# Learned estimates of DFT results for known or invented materials (not simulated directly)

ML-r²SCAN and r²SCAN+rVV10 run on cesium magnesium fluoride in P6₃/mmc finished: ionic part of the relative permittivity = 3.9
ML-r²SCAN run on Sn(OH)Cl in Pnma finished: ionic part of the relative permittivity = 20